ML-r2SCAN+U gives Ba2V2CrClO9 in P21 (at 300 K) an isotopically pure lattice thermal conductivity of 1.06 W/(m K).

an ML model of the study of a defect (r2SCAN, against HSE06's band edges) gives Cl on the O site in O7Sc2Si2 in Fd-3m (remark: further charges may be stable) a defect's formation energy in mid-gap, under the growth that favours it of 3.13 eV.

ML-HSEsol gives Cu2OSb2Te3 in C2 a formation energy of -0.27 eV/atom.

ML-r2SCAN+rVV10 with HSE06 band edges gives monoclinic LaVO4 (001) covered by hexagonal Mg (0001) (remark: this method failed a lab check) an electron barrier of 0.52 eV.

ML-DFT-HSE06 predicts that KLuO3 in Cc has an electronic permittivity of 3.00.

ML-r2SCAN+rVV10 predicts that melt-quenched amorphous BiSeS (atomic ratio Bi:Se:S = 33:29:38) (remark: a learned potential made the glass) has a density of 5.35 g/cm³.

ML-r2SCAN with HSE06 band edges predicts that SiGe (110) contacted by Pt3Ga (remark: this method failed a lab check) has an electron barrier of 0.84 eV.

ML-DFT-HSE06 predicts that a (01-12)-oriented surface of F6MgPt in R-3 (from the bulk band edges) has an ionization energy of 10.39 eV.

ML-r2SCAN with HSE06 band edges gives AlGaN2 (10-10) contacted by Pd3Sn (remark: this method failed a lab check) an electron barrier of 2.25 eV.

ML-DFT-HSE06 gives interstitial P in ordered AlAs0.5P0.5 in P-4m2 (remark: further charges may be stable) a transition level above valence band (+1/0) of 1.05 eV.

ML-r2SCAN with hybrid band edges gives amorphous Fe0.9Al0.1O1.5 on 4H-SiC (remark: a learned potential made the glass; this method failed a lab check) an electron barrier of -0.01 eV.

ML-DFT-r2SCAN predicts that AlC3N10P5 in R3 has a mean linear thermal expansion at 300 K of 2.5 ppm/K.